# Neural-network predictions (not calculations)

ML-DFT-r2SCAN run on tetragonal Zn10La6Ba2Si9B3 (P4/mmm, no. 123) finished: ħω_p = 2.31 eV
ML-DFT-r2SCAN run on La8Ga14Co11Ru2 (R3m) finished: ħω_p = 1.55 eV
ML-DFT-r2SCAN run on ZnGa2Co2Ge (Pmmm) finished: ħω_p = 3.96 eV
ML-DFT-r2SCAN run on tetragonal Ag2Ir2Sr (P4/nmm, no. 129) finished: ħω_p = 3.81 eV